Surrogate-model predictions

Compound  Method  Remark  Work of separation [J/m²]
Mo-terminated A15-type Mo3Si(110) covered by Pt(001)  ML-estimated r2SCAN+rVV10  this method has passed no lab check, and failed one on pairs that react  5.58
orthorhombic Ta5B6(010)/cubic YH2(111)  ML-estimated r2SCAN+rVV10  -  2.77